Estimates from a network trained on simulations.

formula & symmetry & system & method & remark & result \\
\hline
triclinic IrSb₄P₄Se₁₁ & P1, #1 & (001) surface & ML-r2SCAN+rVV10 & - & surface energy 0.21 J/m2 \\
tetragonal Ni₃Mn₂Te₅F₁₀ & I4₁/amd, #141 & - & ML-r2SCAN+U & - & formation energy -1.78 eV/atom \\
amorphous 49.3Al₂O₃·29.9SiO₂·20.9BaO & - & - & ML-r2SCAN & a learned potential made the glass & static dielectric constant 8.2 \\
monoclinic CrNa₂O₄ & C2/c, #15 & (100) surface & ML-r2SCAN & - & ionization potential 6.42 eV \\
Ce2Tl7Mo9Br16Cl8 & Cmmm & - & ML-r2SCAN+rVV10 & - & electron effective mass 8.3 m_e \\
tetragonal AlInAs₂(001) [zincblende (100)]/rhombohedral RbLaSe₂(10-14) heterostructure & - & - & ML-r2SCAN+rVV10 with HSE06 band edges & - & valence offset (film less substrate) 1.15 eV \\
orthorhombic Ga₇UO₁₆Pb₄ & Pnnm, #58 & - & ML-r2SCAN+U & - & electron effective mass 1.32 m_e \\
cobalt(0001) on top of yttrium disilicate (110) (thortveitite type) & - & - & ML-r2SCAN+rVV10 & this method failed a lab check & work of separation 1.10 J/m² \\
tetragonal WThC₂ & P4/mmm, #123 & - & ML-r2SCAN & - & bulk modulus 238 GPa \\
titanium aluminide (101) on top of yttrium tantalate (010) (M′-fergusonite type) & - & - & ML-r2SCAN+rVV10 with HSE06 band edges & - & electron barrier 0.96 eV \\
Cs2HgAs2Se9 & P21 & - & ML-r2SCAN+rVV10 & - & bulk modulus 16.6 GPa \\
cubic PtZrSb & F-43m, #216 & (210) surface & ML-RPBE & - & adsorption energy of H by RPBE -0.35 eV \\